Estimates from a network trained on simulations for materials that may not exist (not calculations)

When the (011) surface plane of AlPd intermetallic (Pmma, #51) is calculated with ML-DFT (r2SCAN), the work function is 4.50 eV.
When calcium magnesium copper phosphide (Ca3Mg2Cu2P4) (P-3m1, #164) (at 300 K) is calculated with ML-r2SCAN+rVV10, the isotopically pure lattice thermal conductivity is 5.5 W/(m K).
When lithium gallium titanium oxide (LiGaTi2O6) (C2/c, #15) is calculated with ML-DFT (r2SCAN), the bulk modulus is 104 GPa.
We ran ML-r2SCAN+rVV10 on rhombohedral LaCuO2 (01-12) on a hexagonal CaP (10-10) substrate (remark: this method failed a lab check) and found that its work of separation is 1.19 J/m².
We ran ML-DFT (r2SCAN) on Ca2MgHfO6 (C2/m) and found that its mean electron mass is 1.71 electron masses.
When the amorphous AlO0.33N0.78–GaSb interface is calculated with ML-r2SCAN with hybrid band edges (remark: a learned potential made the glass; this method failed a lab check), the electron barrier is 1.55 eV.
We ran ML-r2SCAN+rVV10 on the (10-14) surface plane of PtBiGe8Cl24 (R3m, #160) and found that its ionization potential is 6.78 eV.
We ran ML-HSE06 + SOC on the In0.5Ga0.5P–Al0.9375Ga0.0625As0.25P0.75 heterointerface, (001) orientation, at the in-plane lattice constant of GaAs (remark: this method failed a lab check) and found that its electron barrier from the first layer into the second is -0.35 eV.
When tetragonal CuAu (110) on a trigonal CaZn2P2 (0001) substrate is calculated with ML-r2SCAN+rVV10 (remark: this method failed a lab check), the work of separation is 1.56 J/m².
We ran ML-r2SCAN+rVV10 on a dilute Lu solute in C (P63/mmc) and found that its heat of solution from its element is 5.83 eV.
When the neutral point defect v_{S} in lithium yttrium molybdenum sulfide (LiYMo2S6) (P-31m, #162) (S-rich) is calculated with ML-DFT (r2SCAN), the defect formation energy is 2.75 eV.
When the Al (100)–GaS monolayer interface is calculated with ML-r2SCAN+rVV10 with HSE06 band edges (remark: this method failed a lab check), the electron barrier is 0.84 eV.
We ran ML-r2SCAN+rVV10 on a-Si-As-Se (37 at.% As and 21 at.% Se, balance Si) (remark: a learned potential made the glass) and found that its Young's modulus is 42.0 GPa.
When the (110) surface of Na13Co2SiAgS11 (C2/c) (from the bulk band edges) is calculated with ML-r2SCAN+rVV10, the ionization potential is 3.89 eV.
We ran ML-DFT (r2SCAN) on a-SiZrON (38.7 at.% Si, 1.2 at.% Zr, 21.1 at.% O and 39.1 at.% N) (remark: a learned potential made the glass) and found that its static dielectric constant is 7.37.
When calcium uranium oxide (Ca6UO8) (Fm-3m, #225) is calculated with ML-hybrid DFT (HSE06), the estimated band gap is 2.26 eV.
We ran ML-r2SCAN+U on hafnium vanadium oxide (HfVO4) (C2/m, #12) (remark: without LO-TO splitting) and found that its top optical phonon is 925 cm⁻¹.
We ran ML-DFT (r2SCAN) on BaCaNi3Ge2 (Pmma) and found that its resistivity at 300 K is 42.4 μΩ cm.
We ran ML-r2SCAN+rVV10 on S6H8Ti4 (Pna21) and found that its mean electron mass is 2.44 electron masses.
We ran ML-DFT (r2SCAN) on GaFe2Ni6Ir4 intermetallic (Cmcm, #63) and found that its energy of formation is -0.12 eV per atom.
When the (001) surface plane of CrIr2V intermetallic (P4/mmm, #123) is calculated with ML-BEEF-vdW, on RPBE's structures, the adsorption energy of H by BEEF-vdW is -0.48 eV.
We ran ML-DFT (r2SCAN) on the (100) surface of GdRhIn2 (Cmcm) and found that its work function is 4.02 eV.
When magnesium beryllium fluoride (MgBe2F6) (C2/c, #15) is calculated with ML-hybrid DFT (HSE06), the estimated band gap is 10.02 eV.
When Zr5MnCr7Fe4Ag (Pm, #6) is calculated with ML-DFT (r2SCAN), the estimated band gap is 0.00 eV.
When the (0001) surface plane of palladium selenide (Pd6Se) (P-31c, #163) is calculated with an ML model of the study of adsorption in HSE06 (starting from r2SCAN's structures), the adsorption energy of H by HSE06 is -0.85 eV.
We ran ML-hybrid DFT (HSE06) on Sr4SbAsO (I4mm, #107) and found that its estimated band gap is 1.74 eV.
When the (101) surface plane of YPt4Al intermetallic (I4/mmm, #139) is calculated with ML-DFT (r2SCAN), the work function is 4.51 eV.
When amorphous gallium scandium yttrium oxide (Ga0.64Sc0.31Y0.05O1.5) is calculated with an ML model of a learned potential, the density is 4.24 g/cm³.
We ran ML-DFT (r2SCAN) on calcium lanthanum iridium chloride (CaLaIr3Cl) (Fm-3m, #225) and found that its resistivity at 300 K is 90 μΩ cm.
We ran ML-hybrid DFT (HSE06) on C6H19N7O4 (P-1, #2) and found that its estimated band gap is 5.38 eV.
We ran ML-r2SCAN+rVV10 with HSE06 band edges on a film of monoclinic Ta2O5 (100) on monoclinic SrSiO3 (10-1) and found that its valence offset (film less substrate) is 0.28 eV.
We ran ML-r2SCAN+rVV10 with HSE06 band edges on TiSi2 (111) [Fddd] on top of hexagonal AlN (11-20) (remark: this method failed a lab check) and found that its electron barrier is 2.40 eV.